Approximate values: calculated results with some random noise added.

When Br as an interstitial at the interface of Si0.5Ge0.5 on Si(111) (0.65×10¹⁴ per cm²) (remark: another sort of site lies lower; the alloy is an ordered stand-in) is treated with approximate r2SCAN meta-GGA, the segregation energy from bulk Si is about -0.3 eV.
Here the segregation energy from bulk Ge for Tl in place of Ge at the interface of GaAs on Ge(110) (1.46×10¹⁴ per cm²) is given by approximate HSE06 hybrid DFT as -0.07 eV.
Using approximate HSE06 hybrid DFT, we find that the segregation energy from bulk Si for C in place of Ge or Si at the interface of Ge on Si(110) (1.59×10¹⁴ per cm²) is -0.06 eV.
We consider the Si0.5Ge0.5/Si(111) heterojunction with H incorporated interstitially at the interface (impurity sheet density 1.95×10¹⁴ cm⁻²) (remark: the alloy is an ordered stand-in), for which the approximate r2SCAN meta-GGA segregation energy from bulk Si is about 0.04 eV.
The entry for the Ge/Si(110) heterojunction with Sn on an interfacial Ge or Si site (impurity sheet density 1.59×10¹⁴ cm⁻²) records the approximate r2SCAN meta-GGA segregation energy from bulk Si as 0.0 eV.
The approximate r2SCAN meta-GGA result for the segregation energy from bulk Si of Te in place of Ge or Si at the interface of Si0.5Ge0.5 on Si(110) (0.6×10¹⁴ per cm²) (remark: the alloy is an ordered stand-in) is about -0.09 eV.
Approximate HSE06 hybrid DFT segregation energy from bulk Ge for the Ge/Si(111) heterojunction with C on an interfacial Ge or Si site (impurity sheet density 1.95×10¹⁴ cm⁻²): -0.2 eV.
For the segregation energy from bulk Si for the Si0.5Ge0.5/Si(001) heterojunction with Tl on an interfacial Ge or Si site (impurity sheet density 1.69×10¹⁴ cm⁻²) (remark: the alloy is an ordered stand-in), the approximate HSE06 hybrid DFT value is about -0.3 eV.
For Tl in place of Ge or Si at the interface of Ge on Si(110) (1.59×10¹⁴ per cm²), approximate r2SCAN meta-GGA gives the segregation energy from bulk Ge as 0.05 eV.
Approximate HSE06 hybrid DFT predicts the segregation energy from bulk Ge for the Si0.5Ge0.5/Ge(001) heterojunction with an interfacial Ge or Si atom replaced by In (impurity sheet density 1.55×10¹⁴ cm⁻²) (remark: the alloy is an ordered stand-in) to be about 0.0 eV.
Checked the approximate HSE06 hybrid DFT dopant energy at the interface relative to that in bulk Si0.25Ge0.75 for the Ge/Si0.25Ge0.75(001) heterojunction with Li incorporated interstitially at the interface (impurity sheet density 1.59×10¹⁴ cm⁻²) (remark: the alloy is an ordered stand-in) and got about 0.06 eV.
For the Si0.5Ge0.5/Si(111) heterojunction with In on an interfacial Ge or Si site (impurity sheet density 0.65×10¹⁴ cm⁻²) (remark: the alloy is an ordered stand-in), the dopant energy at the interface relative to that in bulk Si0.5Ge0.5 at the approximate r2SCAN meta-GGA level of theory is about 0.13 eV.
Our approximate HSE06 hybrid DFT estimate of the dopant energy at the interface relative to that in bulk Si0.5Ge0.5 for the Si0.5Ge0.5/Si(111) heterojunction with F incorporated interstitially at the interface (impurity sheet density 1.95×10¹⁴ cm⁻²) (remark: the alloy is an ordered stand-in) is about 0.0 eV.
For arsenic substituted for phosphorus at the interface of In0.5Al0.5P grown on In0.5Ga0.5P(001) (impurity sheet density 1.55×10¹⁴ cm⁻²), the approximate r2SCAN meta-GGA dopant energy at the interface relative to that in bulk In0.5Al0.5P is about 0.0 eV.
